ML estimates for materials that may not exist (not calculations):

[ML-r2SCAN] Pb-Al compound PbAl3 in P-4m2, No. 115, (110) face: specific surface energy = 0.58 J m-2